Surrogate-model predictions

4H-SiC (space group P63mc), complex of sulfur at a carbon site and substitutional zinc on the silicon sublattice by estimated HSE06 => stabilization energy of the pair in S_C(+2) + Zn_Si(-1) → S_C–Zn_Si(+1) 1.86 eV
zinc-blende GaAs, Be_Ga substitution next to Fe on the Ga site by surrogate HSE06 => binding energy (positive if they attract) (Be_Ga(-1) + Fe_Ga(-1) → Be_Ga–Fe_Ga(-2)) -0.31 eV
2H-WS2 (space group P63/mmc), O on S's site next to interstitial K by ML-HSE06 => charge-neutral pair binding energy 0.14 eV
polar orthorhombic HfO2, nearest-neighbor pair of a Cu_i interstitial and a Se_O substitution by surrogate HSE06 => equilibrium binding energy at mid-gap 0.6 eV
bixbyite Sc2O3, O vacancy beside Ca at a Sc site by ML-predicted HSE06 => E_B (neutral) 4.04 eV
zinc-blende SiGe (space group F-43m), F-on-Si substitution adjacent to a single Ni interstitial, an ordered alloy by ML-estimated HSE06 => binding energy at E_F = the conduction band's bottom 1.01 eV
anatase (TiO2), Al_Ti substitution next to a K_i interstitial by ML-HSE06 => binding energy (positive if they attract) (Al_Ti(-1) + K_i(+1) → Al_Ti–K_i(0)) 0.32 eV
α-quartz SiO2 (space group P3221), substitutional F on the O sublattice paired with Fe at a Si site by surrogate HSE06 => binding energy (positive if they attract) (Fermi level at the conduction band's bottom) -0.28 eV
alpha-Al2O3, P_Al substitutional defect next to P on the Al sublattice by ML-HSE06 => complex binding energy, P_Al(-2) + P_Al(0) → P_Al–P_Al(-2) 2.14 eV
zinc-blende GaSb, B_Ga-Be_Ga pair by ML-estimated HSE06 => energy lowering upon pairing, B_Ga(0) + Be_Ga(-1) → B_Ga–Be_Ga(-1) -0.08 eV
crystalline InGaZnO4, with Ga and Zn ordered in rows, Re on the In site next to a F atom at an interstitial site by ML-predicted HSE06 => binding energy (positive if they attract) (Re_In(+3) + F_i(-1) → Re_In–F_i(+2)) 1.22 eV
zircon-type HfSiO4, nearest-neighbour configuration of As substituting for Si and Nb on the Si sublattice by ML-estimated HSE06 => binding energy for E_F pinned at the valence band's top -0.23 eV
wurtzite AlN, As occupying one N site immediately neighbouring interstitial N by estimated HSE06 => neutral complex dissociation energy 0.61 eV
alpha-quartz GeO2 (space group P3121), Cu at an interstitial site paired with H at an interstitial site at nearest-neighbour distance by ML-HSE06 => binding energy of the neutral pair 3.04 eV
cubic GaP, In atom occupying a Ga site next to S on the P site by ML-HSE06 => binding energy of the pair in charge state +1 0.1 eV
monoclinic ZrO2 (space group P21/c), Y at a site normally held by Zr and the Na-on-Zr substitution on neighbouring sites by ML-estimated HSE06 => pair binding energy at total charge -1 0.81 eV
beta-Si3N4, Y at a site normally held by Si directly beside C at a site normally held by N by ML-estimated HSE06 => energy lowering upon pairing, C_N(0) + Y_Si(-1) → C_N–Y_Si(-1) -0.19 eV
rhombohedral LaAlO3, interstitial Cu as a nearest neighbour of a single Al vacancy by surrogate HSE06 => binding energy (positive if they attract) (v_Al(0) + Cu_i(+2) → v_Al–Cu_i(+2)) 2.26 eV
HfZrO4 (space group Pc), 1NN complex of the S_O substitutional defect with Si substituting for Hf, an ordered alloy by estimated HSE06 => binding energy (attraction positive) for S_O(+2) + Si_Hf(0) → S_O–Si_Hf(+2) 2.07 eV
zinc-blende InP, nearest-neighbour configuration of the As_In substitutional defect and an interstitial Na atom by ML-predicted HSE06 => binding energy, neutral complex from neutral partners 0.37 eV
bixbyite In2O3 (space group Ia-3), Sn_In substitutional defect directly beside one Be atom in place of a host In atom by estimated HSE06 => binding energy of the pair in charge state +1 0.15 eV
romarchite (SnO), B on Sn's site next to interstitial K by surrogate HSE06 => E_B (neutral) 0.83 eV
h-BN, nearest-neighbour pair of S substituting for N and Na at a site normally held by B by ML-estimated HSE06 => energy gain upon Na_B(0) + S_N(+1) → Na_B–S_N(+1) 2.04 eV
cuprite Cu2O, F on O's site next to interstitial Na by ML-estimated HSE06 => binding energy (attraction positive) for F_O(-1) + Na_i(+1) → F_O–Na_i(0) 0.79 eV